Machine-learning estimates for known or invented materials:

formula  space group  theory  mean interband ε2 from 800 to 2500 nm
CaNi2As2  P4/nmm  ML-DFT-r2SCAN  34.1
PdTiRuO6  Cmmm  ML-DFT-r2SCAN  6.0
Sc2RuZn  Cmcm  ML-DFT-r2SCAN  33.2
TiOsPtAl intermetallic  F-43m, No. 216  ML-DFT-r2SCAN  16.8